{"compound": "tetragonal Co5 Mg2 Rh2 Ti1", "space_group": "P4/mbm", "system": "Mg_Ti + Ti_Mg antisite pair, charge: 0", "method": "ML-r²SCAN", "site-exchange energy for two neighboring atoms [eV]": 0.00}
{"compound": "LiCdSiO3(OH)", "space_group": "P21", "system": "(001) surface", "method": "ML-r2SCAN+D4", "ionization energy [eV]": 6.75}
{"compound": "NaNbS2", "space_group": "P63/mmc", "system": "(10-14) surface, from the bulk band edges", "method": "ML-HSE06", "ionization energy [eV]": 3.73}
{"compound": "cubic In1 Lu1 Rh2", "space_group": "Fm-3m", "method": "ML-r²SCAN", "Drude plasma energy ħΩ_p [eV]": 3.03}
{"compound": "R-3m KLaO2(10-14) on P4/nmm LaCuOSe(102)", "method": "ML-r2SCAN+rVV10 with HSE06 band edges", "valence-band offset (KLaO2 minus LaCuOSe) [eV]": -1.94}
{"compound": "amorphous SiO2-In2O3-GeO2 (28.2 mol% GeO2 and 22.7 mol% In2O3, balance SiO2)", "method": "ML-r2SCAN+rVV10", "remark": "a learned potential made the glass", "mass density ρm [g/cm^3]": 4.34}
{"compound": "orthorhombic F5 O1 Sr1 V1", "space_group": "Pbcm", "method": "ML-r²SCAN", "bulk modulus [GPa]": 46.9}
{"compound": "trigonal Fr1 K2 O8 P2 Sc1", "space_group": "P-3m1", "method": "ML-r²SCAN", "hole mass [m₀]": 4.0}
{"compound": "amorphous Te61Si28Ge6Sb5", "method": "ML-r2SCAN+rVV10", "remark": "a learned potential made the glass", "E_form [eV atom⁻¹]": 0.03}
{"compound": "body-centered cubic Tc", "system": "dilute limit of Ge doping", "method": "ML-r²SCAN", "solution energy relative to the elemental solute [eV]": -0.40}
{"compound": "Cmc21 SrBi2Ta2O9(100) on F-43m GaAs(100), fit 2", "method": "ML-r2SCAN+rVV10 with HSE06 band edges", "valence-band offset (SrBi2Ta2O9 minus GaAs) [eV]": -2.81}
{"compound": "cubic Fe3 Mn1", "space_group": "Pm-3n", "method": "ML-r²SCAN", "Drude plasma energy ħΩ_p [eV]": 3.63}
{"compound": "orthorhombic Sb2 Ti1 Zr1(001) surface", "space_group": "Pmma", "method": "ML-BEEF-vdW, on RPBE's structures", "ΔE_ads of O* (DFT, BEEF-vdW) [eV]": -2.31}
{"compound": "monoclinic Mo1 Re1 Si2(110) surface", "space_group": "P21", "method": "ML-r²SCAN", "specific surface energy [J m-2]": 2.39}
{"compound": "rhombohedral Mn3 O24 P6 Te2 Zr1", "space_group": "R3", "method": "ML-r2SCAN+U", "hole mass [m₀]": 22.0}
{"compound": "rhombohedral Au1 Ba12 Co1 Pd3 Zn1", "space_group": "R-3m", "method": "ML-r2SCAN+rVV10", "Drude plasma energy ħΩ_p [eV]": 1.71}